The (101) surface plane of AlTaWO7 [#12] (from the bulk band edges) was studied in ML-hybrid DFT (HSE06), where its ionization energy equals 8.71 eV.
The (101) surface of AgZn2GaS4 [I-42m] (from the bulk band edges) was studied in ML-DFT (r2SCAN), where its ionization energy equals 6.05 eV.
Within ML-r2SCAN+rVV10, the (110) surface of K2AgCaBr5 [Cmc21] (from the bulk band edges) is found to have an ionization energy of 6.02 eV.
Within ML-DFT (r2SCAN), the (130) surface of RbGa2Al5O2N6 [Cmc21] (from the bulk band edges) is found to have an ionization energy of 4.95 eV.
Within ML-hybrid DFT (HSE06), the (110) surface plane of AgMgVS4 [#62] (from the bulk band edges) is found to have an ionization energy of 6.96 eV.
The (102) surface of SrBiO2F [P4/nmm] (from the bulk band edges) was studied in ML-DFT (r2SCAN), where its ionization energy equals 4.56 eV.
Within ML-hybrid DFT (HSE06), the (20-1) surface plane of Gd3ONSe2 [#12] (from the bulk band edges) is found to have an ionization energy of 5.65 eV.
Within ML-DFT (r2SCAN), the (110) surface plane of SrGe2O5 [#15] (from the bulk band edges) is found to have an ionization energy of 7.62 eV.
The (110) surface of Mg6Ge2Si [Immm] (from the bulk band edges) was studied in ML-DFT (r2SCAN), where its ionization energy equals 3.27 eV.
Within ML-hybrid DFT (HSE06), the (210) surface plane of Ba9Sr3Ca8Si8N24 [#15] (from the bulk band edges) is found to have an ionization energy of 2.54 eV.
The (1-10) surface of NaMg6AlGe3O13(OH)F [P-1] (from the bulk band edges) was studied in ML-hybrid DFT (HSE06), where its ionization energy equals 7.59 eV.
The (100) surface plane of bismuth trioxide [#12] (from the bulk band edges) was studied in ML-DFT (r2SCAN), where its ionization energy equals 5.08 eV.